Machine-learning estimates, not calculations

compound  symmetry  system  theory  result
β-silicon nitride  -  pair made of a Cd dopant on a Si site and a Si monovacancy  ML-estimated HSE  pair binding energy for (Cd_Si-V_Si)^1- from Cd_Si^1- + V_Si^0 (energy released on pairing) 1.73 eV
m-hafnium dioxide  -  pair made of a S dopant on an O site and a Ni interstitial  ML-predicted HSE  pair binding energy for (S_O-Ni_i)^6+ from S_O^4+ + Ni_i^2+ (energy released on pairing) -1.19 eV
α-quartz silicon dioxide  -  pair made of an Y dopant on a Si site and a Cu interstitial  ML-predicted HSE  pair binding energy for Fermi level in the middle of the gap (energy released on pairing) 1.65 eV
4H-silicon carbide  P6_3mc  pair made of a Bi dopant on a C site and a P dopant on a Si site  ML-estimated HSE  pair binding energy for Fermi level in the middle of the gap (energy released on pairing) -0.12 eV
sinoite (disilicon dinitride oxide)  -  pair made of an I dopant on a N site and a Ti dopant on a Si site  ML-estimated HSE  pair binding energy for (I_N-Ti_Si)^2- from I_N^0 + Ti_Si^2- (energy released on pairing) 1.45 eV
wurtzite ZnO  P63mc  In on Zn's site next to Mg on Zn's site  ML-HSE  pair binding energy for (In_Zn-Mg_Zn)^1+ from In_Zn^1+ + Mg_Zn^0 (energy released on pairing) -0.01 eV
zinc-blende AlAs  F-43m  Be on Al's site next to interstitial Cu  ML-predicted HSE  pair binding energy for Fermi level at the valence band maximum (energy released on pairing) 0.67 eV
InGaZnO4  P2/m  In on Zn's site next to a vacancy of Ga, an ordered alloy  estimated HSE  pair binding energy for (In_Zn-V_Ga)^2+ from In_Zn^1+ + V_Ga^0 + h⁺ (energy released on pairing) 0.47 eV
sphalerite-type cadmium telluride  -  pair made of a Sr dopant on a Cd site and a H interstitial  ML-predicted HSE  pair binding energy for Fermi level in the middle of the gap (energy released on pairing) 0.23 eV
alpha-aluminium oxide  -  pair made of a C dopant on an Al site and a vanadium interstitial  ML-estimated HSE  pair binding energy for Fermi level in the middle of the gap (energy released on pairing) 2.4 eV
beta-gallia  -  pair made of a Mn dopant on a Ga site and a Mo dopant on a Ga site  ML-estimated HSE  pair binding energy for (Mn_Ga-Mo_Ga)^2+ from Mn_Ga^0 + Mo_Ga^2+ (energy released on pairing) 0.16 eV
rock-salt magnesia  -  pair made of a F dopant on an O site and a P dopant on an O site  ML-HSE  pair binding energy for neutral pair from neutral constituents (energy released on pairing) 4.34 eV
wurtzite gallium(III) nitride  -  pair made of a Be interstitial and the Ga self-interstitial  surrogate HSE  pair binding energy for (Be_i-Ga_i)^5+ from Be_i^2+ + Ga_i^3+ (energy released on pairing) -2.05 eV
bixbyite indium sesquioxide  Ia-3  pair made of a Mg dopant on an In site and a Fe interstitial  ML-estimated HSE  pair binding energy for (Mg_In-Fe_i)^2+ from Mg_In^1- + Fe_i^3+ (energy released on pairing) 1.92 eV
rutile titania  -  pair made of an Ag dopant on a Ti site and a Hf dopant on a Ti site  ML-estimated HSE  pair binding energy for (Ag_Ti-Hf_Ti)^0 from Ag_Ti^0 + Hf_Ti^0 (energy released on pairing) -0.01 eV
cubic scandium(III) oxide  -  pair made of a F dopant on an O site and a Hf dopant on a Sc site  estimated HSE  pair binding energy for (F_O-Hf_Sc)^0 from F_O^1+ + Hf_Sc^1- (energy released on pairing) 0.59 eV